Estimates for ideal, clean interfaces

At the ML-r²SCAN+rVV10 level, rhombohedral Fe₂O₃(0001) on top of rhombohedral TlBiTe₂(0001) shows a work of interfacial separation of 0.66 J/m2.